Estimates, from a fitted model

# ML-estimated Debye temperature [K]
CeRhIn4.76Sn0.24: 230
orthorhombic aluminum tungstate: 370
CeRhPd: 210
Na2Zn3Ge2O0.6S7.4: 280
zinc metagermanate: 490
Sr₈Ga₉.₂Si₃₆.₈: 400
CsAs₂Ru₂: 220
BaIn2.4Ga1.6: 230
DyOs₂: 270
BaTi₂Sn₉: 220
DyGa8Pd7: 300
LaFe₀.₈Ga₀.₂AsO₀.₈₅: 280
Nb0.91Zr0.09: 250
Cu₅₁Eu₁₄ (P6/m): 240
SeTi₂As₂: 340
ScCrNb: 290
Zr₂Re₃: 270
AsVO4: 440
LaAl₄Si₂Pd: 410
BaScCuO₃: 380
MoPb₂: 170
chromium diarsenide: 430
ErMgBi: 210
CdLu₃.₂PtSm₀.₈: 190